These calculated values have been blurred a little, so none is exact.

The predicted impurity segregation energy from the bulk for the gallium impurity occupying silicon site 1 in plane 3, surrounded by 4 Si, at an amorphous Ti₀.₅₀Si₀.₅₀ contact on silicon (wide sample 6), using approximate r2SCAN (VASP, relaxed), is -0.39 eV.
System: C for Si in the film (site 7, with 7 Ti and 2 Si as neighbours) at a contact of amorphous Ti0.62Si0.38 on Si, sample 1; functional: approximate r2SCAN (Ansatz, unrelaxed); impurity segregation energy from the bulk: -0.08 eV.
Method: approximate HSE06+SOC; property: impurity segregation energy from the bulk; structure: S for Si in plane 2 (site 4, with 1 Co and 4 Si as neighbours) at a contact of amorphous Co0.50Si0.50 on Si, sample 2; value: -1.63 eV.
Approximate r2SCAN (VASP, unrelaxed) predicts the impurity segregation energy from the bulk for substitutional Se on the Si site (site 1, 3 Ge and 1 Si neighbors) in the film of an amorphous Ti₀.₅₀(Si,Ge)0.50 contact on Si₀.₅Ge₀.₅ (wide sample 6) to be -1.80 eV.
Going by approximate HSE06+SOC, the impurity segregation energy from the bulk for Ga substituting for Si in plane 3 (site 1, 4 Si neighbors) at the a-Ti₀.₅₀Si₀.₅₀/Si interface, sample 14 (remark: the film changed) should be about -1.30 eV.
Turning to B for Si in plane 1 (site 1, with 1 Ti, 1 Ge and 3 Si as neighbours) at a contact of amorphous Ti0.50(Si,Ge)0.50 on Si0.5Ge0.5, sample 1, the approximate HSE06+SOC impurity segregation energy from the bulk amounts to -0.51 eV.
For B in a void on the film side of the a-Ti₀.₅₀(Si,Ge)0.50/Si₀.₅Ge₀.₅ interface (sample 4, site 3, coordinated by 1 Ti, 2 Ge and 1 Si), approximate HSE06+SOC gives the impurity segregation energy from the bulk as -0.97 eV.
In the approximate r2SCAN (VASP, relaxed) description of the As-doped a-Ti₀.₅₀(Si,Ge)0.50/Si₀.₅Ge₀.₅ contact (wide sample 6, dopant on Si site 3 in plane 2, coordination: 2 Ge + 2 Si), the impurity segregation energy from the bulk is about -0.76 eV.
